Approximate values: calculated results with some random noise added.

Evaluating the transition level above valence band (0/-1) for a Si–F defect pair (Si_Hf–F_O) in baddeleyite-type HfO2 with approximate HSE06 gives about 4.44 eV.
Our approximate r2SCAN estimate of the upper bound on the migration barrier (in all three dimensions) for interstitial Al diffusion in TiO2 (No. 136, rutile, q = +3) is about 1.63 eV.
For a system consisting of a bilayer with In2Se3-oct on top of CdI2 (remark: this method failed a lab check: barrier for holes), the approximate r2SCAN+rVV10 with HSE06 band edges hole barrier from the lower sheet into the upper is 0.16 eV.
We consider a-Ti0.50Si0.50/Si contact sample 23 with interstitial Sb in the film (site 1, neighbors: 4 Ti, 5 Si), for which the approximate HSE06+SOC segregation energy from the bulk is -1.01 eV.
The approximate r2SCAN (VASP, relaxed, spin orbit: False) value of the shift of the electron barrier for a substitutional indium impurity at the amorphous-Ti0.50Si0.50-on-Si contact (sample 3, atomic plane 2, Si site 1, first shell of 1 Ti and 4 Si) is about 0.2 eV.
Here the energy relative to the main interface site (as an interstitial, in the interface) for Cl_i at the In0.5Al0.5As/In0.5Ga0.5As(001) heterointerface (1.44×10¹⁴ cm⁻²) is given by approximate HSE06 as about -0.03 eV.
The approximate HSE06 prediction for the valence band offset (Ge less Si0.25Ge0.75) of the interface of Ge on Si0.25Ge0.75(001) (remark: the alloy is an ordered stand-in) is 0.11 eV.
The approximate r2SCAN+rVV10 with HSE06 band edges number for the hole barrier of Pm-3m Cu3Au(110) on Pnma GdAlO3(001) (remark: this method failed a lab check: a barrier's change between two metals on one substrate; 4f levels left out) is 3.0 eV.
This section concerns a Ti–Be defect pair (Ti_Al–Be_Al) in wurtzite AlN, whose binding energy (positive if they attract) (Be_Al(-1) + Ti_Al(+1) → Be_Al–Ti_Al(0)) in approximate r2SCAN is about 0.3 eV.
Next is C in place of N at the interface of AlN on GaN(0001) (2.85×10¹⁴ per cm²), where approximate HSE06 puts the segregation energy (from the interior of GaN) at -0.04 eV.
As for a Σ5(310) iridium grain boundary with sulfur occupying interstitial position 1, the segregation energy per defect with approximate r2SCAN comes out at about -2.1 eV.
The approximate r2SCAN number for the energy relative to the main interface site (in place of Si, in the first atomic layer of Si) of antimony occupying Ge or Si lattice sites at the interface of germanium on (110)-oriented silicon (1.59×10¹⁴ cm⁻²) is about 0.06 eV.
The work of separation obtained with approximate r2SCAN+rVV10 for the tetragonal TaTe4(100)/hexagonal AcBr3(11-20) interface (remark: this method failed a lab check: work of separation) is about 0.5 J/m².
Method: approximate HSE06; property: binding energy (positive if they attract) (between neutral defects); structure: a vacancy–Mo defect pair (Va_Se–Mo_W) in 2H-WSe2; value: about -0.09 eV.
What does approximate HSE06 give for the valence band offset (Si0.75Ge0.25 less Si) of the Si0.75Ge0.25-on-Si(001) heterojunction (remark: the alloy is an ordered stand-in)? 0.21 eV.
